amorphous lanthanum silicon yttrium oxynitride (Si/(La+Si+Y) = 0.31, Y/(La+Si+Y) = 0.13, N/(N+O) = 0.37); an ML model of a learned potential; density ρ 5.30 g/cm^3
Cu$_{4}$AlH$_{10}$N$_{3}$ (space group I2$_{1}$3); ML-r2SCAN; static dielectric constant ε$_{0}$ 7.2